Estimated by a model fitted to DFT

trigonal PtSe2(0001) covered by delafossite PtCoO2(01-12) by ML-estimated r²SCAN+rVV10 → work of separation W_sep 1.06 J/m2